Estimates from a network trained on simulations for possibly hypothetical materials (not first-principles results)

compound, space group, system, method, IP [eV]
ZnAu2F8, "P21/c, No. 14", "(011)-oriented surface, from the bulk band edges", ML-r²SCAN, 9.62
RaO, Fm-3m, "(210) surface, from the bulk band edges", ML-HSE, 3.53
LuRh3O6, "R-3, No. 148", "(21-34)-oriented surface, from the bulk band edges", ML-HSE, 5.65
In8SnGeSb4Te2, P21/c, "(112) surface, from the bulk band edges", ML-HSE, 4.87